Neural-network predictions for possibly hypothetical materials.

Sr3Ca3Np6Nb4O34 (C2); ML-r2SCAN meta-GGA; K_0: 102 GPa